A fitted model's guesses (not calculations):

Crystal & Space group & Theory & Result \\
\hline
SbGeSe$_3$ & P-31m & ML-rev-vdW-DF2 & density ρ 5.31 g cm⁻³ \\
SrUTe$_4$ & Cmcm & ML-r2SCAN+rVV10 & reflectivity at the bottom of the spectral dip 28.7 % \\
Ra3Fe20Te3O34 & C2 & ML-r2SCAN + SOC & SOC-induced conduction-band spin splitting 0.4 meV \\
Cs4PoP28S6 & P21/c & ML-r2SCAN+rVV10 and r2SCAN & polaron-renormalized electron effective mass 1.90 m₀ \\